# ML estimates for materials that may not exist (not first-principles results)

When MgSc2NbN4 in P2/m is calculated with ML-r2SCAN meta-GGA, the Poisson ratio is 0.194.